Estimates for ideal, clean interfaces

| formula | theory | remark | work of separation [J/m²] |
|---|---|---|---|
| La(111) in contact with IrO₂(101) (rutile type) | estimated r2SCAN+rVV10 | this method has passed no lab check, and failed one on pairs that react | 5.14 |
| P4/nmm PbClF(001) on P42/mnm MgH2(100) | estimated r2SCAN+rVV10 | - | 0.3 |
| CrB-type NiB(110) on a β-Mo₂N(001) substrate | estimated r2SCAN+rVV10 | - | 3.69 |
| C2/c Bi2Ti4O11(100) on Fm-3m BaO(100) | estimated r2SCAN+rVV10 | - | 0.76 |